| formula | symmetry | method | average lattice thermal conductivity κL at 300 K without isotope scattering (Boltzmann transport equation, r2SCAN) [W/m·K] |
|---|---|---|---|
| EuBe2Rh2O6 | P1, no. 1 | ML-r2SCAN meta-GGA | 8.2 |